Estimates, from a fitted model

For each compound: ML-estimated Debye temperature θ_D [K]; ML-estimated bulk modulus [GPa]; ML-estimated linear thermal expansion coefficient [10⁻⁶ K⁻¹]; ML-estimated tensile modulus [GPa]
ZrTi2 | 300, 98, 7.7, 95
ZrZn2In | 340, 95, 14.2, 154
Cr1.21Te0.86S1.14 | 260, 55, 11.7, 79
Ru6Mo6Si | 410, 301, 7.4, 301
YRu6N6 (P6/mmm) | 490, 273, 6.9, 293
KLuTe5O17 | 370, 91, 11.1, 116
Sr2Cr3(AsN)2 (I4/mmm) | 330, 86, 13.5, 140
CaNiSb | 280, 67, 16.4, 90
GdRh2B2C | 380, 192, 6.9, 185
Ca6Cu2In7 | 250, 47.6, 20.3, 63
LuCo4P2 | 420, 182, 11.3, 233
Ru5SiB2 | 440, 294, 8.6, 322
PdAl2O5 | 680, 197, 7.2, 281
VPbSe2 | 170, 57, 13.8, 61
Mo4Ge20Se | 400, 108, 12.0, 186
Ir0.8827As0.0273Se2 | 250, 117, 9.6, 122